Surrogate-model predictions

ML-predicted HSE06 run on 4H-silicon carbide, pair made of Sn on the C site and N on the C site finished: binding energy (positive if they attract) (between neutral defects) = 0.27 eV
ML-predicted HSE06 run on baddeleyite-type hafnia, pair made of Sr on the Hf site and Ag on the Hf site finished: binding energy (positive if they attract) (between neutral defects) = 1.19 eV